Estimates from a network trained on simulations for possibly hypothetical materials:

Compound; Space group; Theory; Result
orthorhombic LaInO3(100) on trigonal Ho2O2Se(0001); -; ML-r2SCAN+rVV10; interface dipole potential step ΔV -0.14 eV
Sr3Sc2In9; Immm; ML-r2SCAN meta-GGA; interband imaginary permittivity ε″ at 3 eV 14.1
Ag1 I8 K3 Li2 Sn1; R-3m; ML-r2SCAN+rVV10; volume per atom 36.6 A^3/atom
Ac3Y2Fe10Se20; P-1; ML-r2SCAN meta-GGA; Curie–Weiss θ -676 K
Co5 Mg1 Zr4; P4/mmm; ML-r2SCAN meta-GGA; single-crystal elastic constant C44 62.1 GPa
Cu2CdO4; I41/a; ML-r2SCAN meta-GGA; effective mass of electrons along the crystallographic c axis 2.29 mₑ
As1 Ba1 Ru2; Pbam; ML-r2SCAN meta-GGA; bulk resistivity × electron mean free path 23.5 ×10⁻¹⁶ Ω m²
Hg1 N6 Ti5; C2/m; ML-r2SCAN meta-GGA; absorption cross section per particle volume (C_abs/V) for a small sphere immersed in water, 700 to 1350 nm 8.10 μm²/μm³
Rh3 Sc2 Zr1; P4/mmm; ML-r2SCAN meta-GGA; lowest plasmon energy 11.3 eV
Mg1 Rh1 Ru1 V1; F-43m; ML-r2SCAN meta-GGA; interband imaginary permittivity ε″ at 5 eV 7.77
Cd1 F9 K3 Mg2; P-3m1; ML-r2SCAN meta-GGA; spacing of the two lowest CBs 3.38 eV
Ir2 Zn1 Zr3; I-43m; ML-r2SCAN meta-GGA; reflectivity at 550 nm 53.1 %
B4 Pt3 Se12 Zr1; P1; ML-r2SCAN+SOC; r²SCAN energy gap with spin-orbit interaction 0.59 eV
Cd1 Cl8 K3 Tl3; R-3m; ML-r2SCAN+rVV10; effective mass of holes in the a–b plane 2.53 mₑ
Co3 Ge4 Pt3 Ta12; P1; ML-r2SCAN meta-GGA; N(EF) with SOC 0.605 per eV per atom
Ag4 Fe3 Ir2; C2/m; ML-r2SCAN meta-GGA; bulk resistivity × electron mean free path 15.9 ×10⁻¹⁶ Ω m²